## cubic mercury rhodium selenide HgRh2Se4 (Fd-3m, No. 227), Hg_Rh + Rh_Hg antisite pair, charge: 0
ML-r²SCAN+rVV10 results
E_f (close antisite pair): 2.30 eV

## LaYO3 (P63cm), Y and La on each other's sites, charge: 0
ML-r²SCAN results
E_f (close antisite pair): 0.18 eV

## Mn3SiO8 (Immm), Si and Mn on each other's sites, charge: 0
ML-r²SCAN results
E_f (close antisite pair): 0.31 eV

## tetragonal BiLiOSe (P4/nmm, No. 129), Bi_Li + Li_Bi antisite pair, charge: 0
ML-r²SCAN results
E_f (close antisite pair): 2.03 eV

## orthorhombic intermetallic LiMn2Pd3 (Pmmm, No. 47), Li_Pd + Pd_Li antisite pair, charge: 0
ML-r²SCAN results
E_f (close antisite pair): 0.40 eV

## triclinic C4H4O2N2 (P-1, No. 2), N_O + O_N antisite pair, charge: 0
ML-r²SCAN+rVV10 results
E_f (close antisite pair): 1.99 eV

## GaNi2 (P63/mmc), Ni and Ga on each other's sites, charge: 0
ML-r²SCAN results
E_f (close antisite pair): 1.19 eV

## Co3Al (P63/mmc), Co and Al on each other's sites, charge: 0
ML-r²SCAN results
E_f (close antisite pair): 0.20 eV

## cubic indium tin oxide In2Sn2O7 (Fd-3m, No. 227), Sn_In + In_Sn antisite pair, charge: 0
ML-r²SCAN results
E_f (close antisite pair): 1.67 eV

## monoclinic MgGeO3 (P2_1/c, No. 14), Mg_Ge + Ge_Mg antisite pair, charge: 0
ML-r²SCAN+U results
E_f (close antisite pair): 2.19 eV

## hexagonal intermetallic YPd2Cu3 (P6/mmm, No. 191), Y_Pd + Pd_Y antisite pair, charge: 0
ML-r²SCAN results
E_f (close antisite pair): 2.88 eV

## hexagonal intermetallic PrNi5Sn (P6_3/mmc, No. 194), Ni_Sn + Sn_Ni antisite pair, charge: 0
ML-r²SCAN results
E_f (close antisite pair): 1.32 eV

## tetragonal ScGa2SbAu4 (P4/mmm, No. 123), Ga_Au + Au_Ga antisite pair, charge: 0
ML-r²SCAN results
E_f (close antisite pair): 0.34 eV

## tetragonal SrSn(YO3)2 (I4cm, No. 108), Sr_Sn + Sn_Sr antisite pair, charge: 0
ML-r²SCAN results
E_f (close antisite pair): 2.71 eV

## rhombohedral ordered GeTe0.875S0.125 (R3m, No. 160), Ge_Te + Te_Ge antisite pair, charge: 0
ML-r²SCAN+rVV10 results
E_f (close antisite pair): 1.24 eV

## Ga10ON8 (P3m1), N and Ga on each other's sites, charge: 0
ML-r²SCAN results
E_f (close antisite pair): 7.83 eV